According to ML-r²SCAN+rVV10, Rh(111) on top of Ti-terminated Mn5Si3-structured Ti5Si3(10−11) (remark: this method failed a lab check) has a work of separation of 5.20 J/m². At the ML-r²SCAN+rVV10 level, Au(001) on top of thortveitite-structured Y2Si2O7(111) (remark: this method failed a lab check) shows a work of separation of 0.70 J/m². At the ML-r²SCAN+rVV10 level, the (10-10) surface plane of Rb4MgBr6 (rubidium magnesium bromide) (R-3c, no. 167) shows an ionization energy of 5.61 eV. According to ML-HSE06 + spin-orbit coupling, the ZnxMg1−xTe (x = 0.9375)/GaSb heterojunction, coherently strained to (001)-oriented GaSb (remark: this method failed a lab check) has a hole barrier from the first layer into the second of -0.78 eV.